Learned estimates of DFT results

[ML-r²SCAN] SrTaNbV₄O₁₆ (P-42₁m, tetragonal), temperature: 300: r2SCAN-BTE orientationally averaged lattice thermal conductivity at room temperature in the isotopically pure limit = 1.53 W/(m K)
[ML-r2SCAN+rVV10] CsGd₂CuTe₄ (C2/m, monoclinic), T/K = 300: isotopically pure lattice thermal conductivity = 1.37 W/(m K)
[ML-r2SCAN+rVV10] ZnIn2S4 (P-3m1): r2SCAN-BTE orientationally averaged lattice thermal conductivity at room temperature in the isotopically pure limit = 4.6 W/(m K)
[ML-r²SCAN] InGa₂AlO₆ (Pbca, orthorhombic): r2SCAN-BTE orientationally averaged lattice thermal conductivity at room temperature in the isotopically pure limit = 7.0 W/(m K)
[ML-r2SCAN+rVV10] Mg₃MnZn₁₆Te₁₆Se₃S (P-1, triclinic), T/K = 300: isotopically pure lattice thermal conductivity = 6.9 W/(m K)
[ML-r²SCAN] Nb₉Al₅CoB₆Ru₃O₄₈ (P-1, triclinic): r2SCAN-BTE orientationally averaged lattice thermal conductivity at room temperature in the isotopically pure limit = 10.5 W/(m K)
[ML-r²SCAN] Ba₄Si₃Ge₈Se₆ (Pnnm, orthorhombic), T/K = 300: isotopically pure lattice thermal conductivity = 1.21 W/(m K)
[ML-r²SCAN] strontium chromate (I4₁/amd, tetragonal): r2SCAN-BTE orientationally averaged lattice thermal conductivity at room temperature in the isotopically pure limit = 4.6 W/(m K)